Crystal & Symmetry & Theory & m* (hole polaron) [m₀] \\
\hline
magnesium zinc selenide (MgZnSe₂) & No. 115 & ML-r2SCAN meta-GGA & 1.07 \\